Surrogate-model predictions

hafnon (HfO4Si), Cu–W complex (CuSi–WSi); estimated HSE06 (remark: shallow levels aren't counted); E(0/-) - E_VBM 3.18 eV
sinoite (N2OSi2), Cl–K complex (Cl(i)–K(i)); ML-estimated HSE06; association energy (positive = bound) for n-type limit, EF = Ec 0.91 eV
beta-Ga2O3, P–Cl complex (P(Ga)–Cl(i)); surrogate HSE06; association energy (positive = bound) for (P(Ga)–Cl(i))⁰ from P(Ga)⁰ + Cl(i)⁰ 1.22 eV
tetragonal O3SrTi (space group I4/mcm, #140), Cd–Ni complex (CdSr–NiSr); surrogate HSE06 (remark: shallow levels aren't counted); E(-/2-) - E_VBM 3.17 eV
ZB AsGa, C–Ti complex (CAs–TiGa); surrogate HSE06; association energy (positive = bound) for neutral defects 1.05 eV
α-Al2O3, Be–Co complex (Be(Al)–Co(i)); surrogate HSE06 (remark: shallow levels aren't counted); E(3+/2+) - E_VBM 0.11 eV
3C-CSi (space group F-43m, #216), migration of the O(Si)–V(Si) pair, -2 charge state; ML-predicted HSE06; migration barrier 6.12 eV
bixbyite O3Y2, Nb–Sc complex (NbY–ScY); surrogate HSE06 (remark: shallow levels aren't counted); E(+/0) - E_VBM 4.17 eV
HfZrO4 (space group Pc), Sc on Zr's site next to Si on Zr's site, an ordered alloy; ML-HSE06; association energy (positive = bound) for n-type limit, EF = Ec -0.11 eV
alpha-Ge, Ga–Sb complex (GaGe–SbGe); ML-predicted HSE06; association energy (positive = bound) for (Ga(Ge)–Sb(Ge))⁰ from Ga(Ge)⁻ + Sb(Ge)⁺ 0.44 eV
zinc-blende InP (space group F-43m, #216), interstitial Se diffusion, +1 charge state; ML-predicted r2SCAN; migration barrier 1.05 eV
zinc-blende CdTe (space group F-43m, #216), interstitial W diffusion, +4 charge state; ML-r2SCAN; migration barrier 1.32 eV
TiC (space group Fm-3m), Sn migration by the vacancy mechanism, rock-salt, on Ti's site, paired with a vacancy of Ti; ML-estimated r2SCAN; migration barrier 5.24 eV
diamond cubic Si, C–Li complex (C(i)–Li(i)); ML-HSE06; association energy (positive = bound) for neutral defects 1.34 eV
zinc-blende GaSb (space group F-43m, #216), migration of the Na(Ga)–V(Ga) pair, +1 charge state; ML-HSE06; migration barrier 1.69 eV
magnesium oxide MgO (space group Fm-3m, #225), C–vacancy complex (CO–VO); ML-estimated HSE06; association energy (positive = bound) for neutral defects 1.41 eV